Properties predicted by machine learning (not calculations).

* K2Ga2O3F2 [C2/m]: ML-r²SCAN (remark: without LO-TO splitting) top zone-centre optical mode 796 cm^-1
* InY3N4 [Cm]: ML-r²SCAN (remark: without LO-TO splitting) top zone-centre optical mode 592 cm^-1
* Mg2CrO3F [P4/nmm]: ML-r2SCAN+U (remark: without LO-TO splitting) top zone-centre optical mode 712 cm^-1
* KLiTiO3 [Cc]: ML-HSE06 (remark: without LO-TO splitting) top zone-centre optical mode 863 cm^-1